Estimates, from a fitted model

Cs5YFeP2NO9 (ML-estimated volume per atom: 19.7 Å³)
orthorhombic Sb1.93Cu0.07S3 (Pnma, orthorhombic) (ML-estimated forbidden gap: 1.37 electron volts)
Mn2TeO (ML-estimated forbidden gap: 2.26 electron volts)
Cu2.82K0.18SbS4 (ML-estimated Debye temperature: 345 K)
Ga1.1Sb0.9Te0.06 (ML-estimated forbidden gap: 0.59 electron volts)
K2Ag2TiS4 (ML-estimated forbidden gap: 2.89 electron volts)
MgAlO2 (ML-estimated formation enthalpy per atom: -3.00 eV/atom)
Ni0.75Co0.25S2 (ML-estimated forbidden gap: 2.40 electron volts)